Estimated by a model fitted to DFT

diamond (carbon), Li–Zn complex (Li_{i}–Zn_{C}) / surrogate HSE06 / pairing energy ((Zn_{C}–Li_{i})^0 from Zn_{C}^- + Li_{i}^+, > 0 is attractive): 2.98 eV
wurtzite aluminum nitride, Mn–Cd complex (Mn_{Al}–Cd_{Al}) / estimated HSE06 / pairing energy (E_F at the VBM, > 0 is attractive): 0.06 eV
InGaZnO4 (P2/m), Nb on Zn's site next to Si on Zn's site, an ordered alloy / estimated HSE06 / pairing energy ((Nb_{Zn}–Si_{Zn})^4+ from Nb_{Zn}^2+ + Si_{Zn}^2+, > 0 is attractive): -1.01 eV
low quartz (silica), Y–Mg complex (Y_{Si}–Mg_{Si}) / estimated HSE06 / pairing energy ((Mg_{Si}–Y_{Si})^+ from Mg_{Si}^+ + Y_{Si}^0, > 0 is attractive): 2.76 eV
wurtzite gallium nitride, Ga–Sr complex (Ga_{i}–Sr_{Ga}) / estimated HSE06 / pairing energy ((Sr_{Ga}–Ga_{i})^0 from Sr_{Ga}^- + Ga_{i}^+, > 0 is attractive): 0.98 eV
diamond-cubic germanium (Fd-3m), Pd–In complex (Pd_{Ge}–In_{Ge}) / estimated HSE06 / pairing energy (neutral pair from neutral constituents, > 0 is attractive): 0.76 eV
2H-tungsten diselenide, Cr–Mo complex (Cr_{i}–Mo_{W}) / ML-predicted HSE06 / pairing energy (neutral pair from neutral constituents, > 0 is attractive): 0.08 eV
monoclinic gallium oxide, Li–B complex (Li_{Ga}–B_{Ga}) / ML-HSE06 / pairing energy ((B_{Ga}–Li_{Ga})^2+ from B_{Ga}^+ + Li_{Ga}^+, > 0 is attractive): 0.62 eV
4H-silicon carbide (P63mc), C–Zn complex (C_{i}–Zn_{C}) / estimated HSE06 / pairing energy ((Zn_{C}–C_{i})^0 from Zn_{C}^- + C_{i}^+, > 0 is attractive): 3.1 eV
zinc-blende gallium arsenide, defect pair of interstitial vanadium and Ga-site La / ML-estimated HSE06 / pairing energy (E_F at midgap, > 0 is attractive): 0.29 eV
monoclinic zirconia (P21/c), Ge–Ba complex (Ge_{Zr}–Ba_{Zr}) / surrogate HSE06 / pairing energy ((Ba_{Zr}–Ge_{Zr})^+ from Ba_{Zr}^+ + Ge_{Zr}^0, > 0 is attractive): 1.41 eV
diamond cubic silicon (Fd-3m), Si–Fe complex (Si_{i}–Fe_{i}) / ML-predicted HSE06 / pairing energy ((Fe_{i}–Si_{i})^+ from Fe_{i}^+ + Si_{i}^0, > 0 is attractive): 1.25 eV
hafnium silicate (I41/amd), Sn–In complex (Sn_{Si}–In_{Si}) / ML-HSE06 / pairing energy (E_F at the VBM, > 0 is attractive): -0.06 eV
α-alumina, defect pair of interstitial vanadium and an Al monovacancy / ML-HSE06 / pairing energy (E_F at midgap, > 0 is attractive): 4.05 eV
monoclinic hafnium oxide (P21/c), N–Li complex (N_{i}–Li_{i}) / estimated HSE06 / pairing energy (E_F at the CBM, > 0 is attractive): 0.75 eV
magnesium oxide (Fm-3m), Cr–vacancy complex (Cr_{i}–V_{O}) / ML-HSE06 / pairing energy ((V_{O}–Cr_{i})^0 from V_{O}^0 + Cr_{i}^0, > 0 is attractive): 1.2 eV
2H-molybdenum disulfide, vacancy–Fe complex (V_{S}–Fe_{Mo}) / ML-predicted HSE06 / pairing energy ((Fe_{Mo}–V_{S})^0 from Fe_{Mo}^0 + V_{S}^0, > 0 is attractive): 0.09 eV
bixbyite indium oxide, Cu–Ca complex (Cu_{In}–Ca_{In}) / ML-HSE06 / pairing energy ((Ca_{In}–Cu_{In})^3- from Ca_{In}^- + Cu_{In}^2-, > 0 is attractive): -0.69 eV
beta-Si3N4 (P63/m), Se on N's site next to Zr on Si's site / estimated HSE06 / pairing energy (E_F at the VBM, > 0 is attractive): 0.04 eV
wurtzite ZnO (P63mc), Ag on Zn's site next to Be on Zn's site / estimated HSE06 / pairing energy ((Ag_{Zn}–Be_{Zn})^- from Ag_{Zn}^- + Be_{Zn}^0, > 0 is attractive): 0.2 eV
HZO (Pc), Be–vacancy complex (Be_{i}–V_{Zr}), an ordered alloy / estimated HSE06 / pairing energy ((V_{Zr}–Be_{i})^0 from V_{Zr}^2- + Be_{i}^2+, > 0 is attractive): 2.88 eV
c-boron nitride, P–Na complex (P_{B}–Na_{B}) / ML-predicted HSE06 / pairing energy ((Na_{B}–P_{B})^2+ from Na_{B}^0 + P_{B}^2+, > 0 is attractive): 0.87 eV
cuprous oxide (Pn-3m), N–Ge complex (N_{O}–Ge_{Cu}) / estimated HSE06 / pairing energy ((Ge_{Cu}–N_{O})^+ from Ge_{Cu}^+ + N_{O}^0, > 0 is attractive): 0.57 eV
anatase titanium dioxide (I41/amd), Y–La complex (Y_{Ti}–La_{Ti}) / estimated HSE06 / pairing energy (neutral pair from neutral constituents, > 0 is attractive): 0.3 eV